Surrogate-model predictions for real and hypothetical materials (not calculations).

With an ML model of a dielectric-dependent hybrid with spin–orbit coupling, we obtain for K0.5Na0.5SbO3/YScO3 on Y0.5Bi0.5ScO3(001) (remark: this method failed a lab check) a valence band step from YScO$_{3}$ to K$_{0.5}$Na$_{0.5}$SbO$_{3}$ of -0.59 eV.

Calculations on Ca0.5Pb0.5Hf0.25Sn0.75O3/Ba0.5Ca0.5SnO3 on PrScO3(001) with an ML model of a dielectric-dependent hybrid with spin–orbit coupling (remark: this method failed a lab check) yield a valence band step from Ba$_{0.5}$Ca$_{0.5}$SnO$_{3}$ to Ca$_{0.5}$Pb$_{0.5}$Hf$_{0.25}$Sn$_{0.75}$O$_{3}$ of 1.47 eV.

Calculations on the junction between KTaO$_{3}$ and LaAl$_{x}$Y$_{1-x}$O$_{3}$ (x = 0.5), strained to K$_{0.5}$Ag$_{0.5}$TaO$_{3}$ (001) with an ML model of a dielectric-dependent hybrid with spin–orbit coupling (remark: this method failed a lab check) yield a valence band step from LaAl$_{0.5}$Y$_{0.5}$O$_{3}$ to KTaO$_{3}$ of -0.03 eV.

Calculations on β-Al0.75Ga1.25O3/β-Al0.75In0.25GaO3 on β-Al0.5Ga1.5O3(001) with an ML model of a dielectric-dependent hybrid with spin–orbit coupling (remark: this method failed a lab check) yield a valence band step from β-Al$_{0.75}$In$_{0.25}$GaO$_{3}$ to β-Al$_{0.75}$Ga$_{1.25}$O$_{3}$ of -0.05 eV.

Calculations on β-AlIn0.25Ga0.75O3/β-Ga2O3 on β-Al0.5Ga1.5O3(010) with an ML model of a dielectric-dependent hybrid with spin–orbit coupling (remark: this method failed a lab check) yield a valence band step from β-Ga$_{2}$O$_{3}$ to β-AlIn$_{0.25}$Ga$_{0.75}$O$_{3}$ of -0.05 eV.

Calculations on the junction between KTaO$_{3}$ and LaAl$_{x}$Sc$_{1-x}$O$_{3}$ (x = 0.25), strained to AgTaO$_{3}$ (001) with an ML model of a dielectric-dependent hybrid with spin–orbit coupling (remark: this method failed a lab check) yield a valence band step from LaAl$_{0.25}$Sc$_{0.75}$O$_{3}$ to KTaO$_{3}$ of -0.24 eV.

Calculations on KTa0.5Nb0.5O3/PbZr0.25Ge0.75O3 on SrTiO3(001) with an ML model of a dielectric-dependent hybrid with spin–orbit coupling (remark: this method failed a lab check) yield a valence band step from PbZr$_{0.25}$Ge$_{0.75}$O$_{3}$ to KTa$_{0.5}$Nb$_{0.5}$O$_{3}$ of -0.90 eV.

Calculations on the junction between β-(In$_{x}$Ga$_{1-x}$)$_{2}$O$_{3}$ (x = 0.25) and β-AlGaO$_{3}$, strained to β-Al$_{0.75}$In$_{0.25}$GaO$_{3}$ (001) with an ML model of a dielectric-dependent hybrid with spin–orbit coupling (remark: this method failed a lab check) yield a valence band step from β-AlGaO$_{3}$ to β-In$_{0.5}$Ga$_{1.5}$O$_{3}$ of 0.24 eV.

Calculations on the junction between KTa$_{x}$Sb$_{1-x}$O$_{3}$ (x = 0.25) and KTaO$_{3}$, strained to KTaO$_{3}$ (001) with an ML model of a dielectric-dependent hybrid with spin–orbit coupling (remark: this method failed a lab check) yield a valence band step from KTaO$_{3}$ to KTa$_{0.25}$Sb$_{0.75}$O$_{3}$ of -0.25 eV.

Calculations on the junction between β-Al$_{x}$In$_{1-x}$GaO$_{3}$ (x = 0.5) and β-Ga$_{2}$O$_{3}$, strained to β-In$_{0.25}$Ga$_{1.75}$O$_{3}$ (001) with an ML model of a dielectric-dependent hybrid with spin–orbit coupling (remark: this method failed a lab check) yield a valence band step from β-Ga$_{2}$O$_{3}$ to β-Al$_{0.5}$In$_{0.5}$GaO$_{3}$ of 0.14 eV.

With an ML model of a dielectric-dependent hybrid with spin–orbit coupling, we obtain for the junction between β-Al$_{x}$In$_{1-x}$GaO$_{3}$ (x = 0.75) and β-Al$_{1.25}$In$_{0.25}$Ga$_{0.5}$O$_{3}$, strained to β-Al$_{0.5}$In$_{0.25}$Ga$_{1.25}$O$_{3}$ (001) (remark: this method failed a lab check) a valence band step from β-Al$_{1.25}$In$_{0.25}$Ga$_{0.5}$O$_{3}$ to β-Al$_{0.75}$In$_{0.25}$GaO$_{3}$ of 0.20 eV.

With an ML model of a dielectric-dependent hybrid with spin–orbit coupling, we obtain for the junction between β-AlIn$_{x}$Ga$_{1-x}$O$_{3}$ (x = 0.5) and β-(Al$_{x}$Ga$_{1-x}$)$_{2}$O$_{3}$ (x = 0.375), strained to β-Al$_{1.25}$In$_{0.25}$Ga$_{0.5}$O$_{3}$ (001) (remark: this method failed a lab check) a valence band step from β-Al$_{0.75}$Ga$_{1.25}$O$_{3}$ to β-AlIn$_{0.5}$Ga$_{0.5}$O$_{3}$ of 0.16 eV.